Machine-learning estimates, not calculations

{"compound": "monoclinic HfO2", "system": "F interstitial beside Nb substituting for Hf", "method": "ML-estimated HSE06", "remark": "shallow levels aren't counted", "thermodynamic charge transition level (-1/-2) from the valence band [eV]": 4.68}